At the ML model of a dielectric-dependent hybrid with spin–orbit coupling level, the junction between CaxPb1−xHfO3 (x = 0.5) and PbTiO3, pseudomorphic on Cs0.5Na0.5TaS3(001) (remark: this method failed a lab check) shows a VBO (Ca0.5Pb0.5HfO3 − PbTiO3) of -0.03 eV.